Estimates for ideal, clean interfaces

[ML-estimated r²SCAN+rVV10] RuAl(100) [Pm-3m] grown on Zr(10-11) [P6_3/mmc]: interfacial work of separation = 6.12 J/m^2
[ML-estimated r²SCAN+rVV10] Fm-3m LiI(110) on Fm-3m K2Te(110): interfacial work of separation = 0.47 J/m^2
[ML-estimated r²SCAN+rVV10] Ba(110)/HfO2(100) (polar orthorhombic hafnia type) stack (remark: this method failed a lab check: a work of adhesion's change between two substrates): interfacial work of separation = 1.3 J/m^2
[ML-estimated r²SCAN+rVV10] LaMg2(110) [Fd-3m] grown on OsSb2(110) [Pnnm] (remark: this method failed a lab check: work of separation): interfacial work of separation = 2.47 J/m^2